Machine-learning estimates, not calculations

| Compound | Functional | Remark | Work of separation [J/m²] |
|---|---|---|---|
| Cu3NbS4 (110)/Cs2PbCl6 (110) | ML-estimated r²SCAN+rVV10 | - | 0.7 |
| Amm2 SrNb6O16(010) on Fm-3m LiBr(100) | ML-estimated r²SCAN+rVV10 | - | 0.5 |
| AlTi4N3 (0001)/ZnAs (100) | ML-estimated r²SCAN+rVV10 | this method failed a lab check: work of separation | 3.1 |
| I4/mmm WSi2(101) on Fm-3m Co2FeAl(100) | ML-estimated r²SCAN+rVV10 | - | 4.4 |
| Ir2P (111)/Ga2Te5 (100) | ML-estimated r²SCAN+rVV10 | this method failed a lab check: work of separation | 1.8 |
| P63/mmc Hf(10-10) on P63/mmc Zr2InN(0001) | ML-estimated r²SCAN+rVV10 | - | 3.6 |
| Fd-3m LiGa(111) on Pnma MgB4(100) | ML-estimated r²SCAN+rVV10 | this method failed a lab check: work of separation | 1.6 |
| TiN (100)/HfRu (111) | ML-estimated r²SCAN+rVV10 | - | 2.6 |
| PtAl (110)/YB6 (110) | ML-estimated r²SCAN+rVV10 | - | 3.1 |
| Pm-3m YbIn(110) on Fd-3m Si(110) | ML-estimated r²SCAN+rVV10 | this method failed a lab check: work of separation | 2.3 |
| PaN (100)/FeNi (001) | ML-estimated r²SCAN+rVV10 | - | 4 |
| P63/mmc ZrNi3(0001) on Pnma YAlO3(110) | ML-estimated r²SCAN+rVV10 | this method failed a lab check: work of separation | 2 |
| Cu2GeTe3 (101)/W2C (101) | ML-estimated r²SCAN+rVV10 | - | 3.1 |
| rhombohedral BaTiO3 (11-20)/Cu3TaS4 (110) | ML-estimated r²SCAN+rVV10 | - | 1 |
| SrAgP (10-10)/GaP (110) | ML-estimated r²SCAN+rVV10 | - | 0.7 |
| TiRe (110)/Cr2O3 (01-12) | ML-estimated r²SCAN+rVV10 | this method failed a lab check: work of separation | 3.3 |